Machine-learning estimates, not calculations

1. α-Al2O3 (R-3c), Re on Al's site next to Sn on Al's site: ML-predicted HSE06 hybrid DFT E$_{bind}$ (isolated defects minus complex) for Re$_{Al}^{3+}$ + Sn$_{Al}^{+}$ -> (Re$_{Al}$–Sn$_{Al}$)$^{4+}$ -1.38 eV
2. wurtzite ZnO (P63mc), As on Zn's site next to interstitial Co: ML-predicted HSE06 hybrid DFT E$_{bind}$ (isolated defects minus complex) for As$_{Zn}^{+}$ + Co$_{i}^{+}$ + e⁻ -> (As$_{Zn}$–Co$_{i}$)$^{+}$ -0.02 eV
3. diamond-cubic Ge, Ru$_{i}$ diffusion, q=+1: estimated r2SCAN meta-GGA migration barrier 0.55 eV
4. m-HfO$_{2}$, P$_{Hf}$-Mg$_{Hf}$: ML-predicted HSE06 hybrid DFT (remark: shallow levels aren't counted) (3−/5−) level relative to the valence band maximum 5.51 eV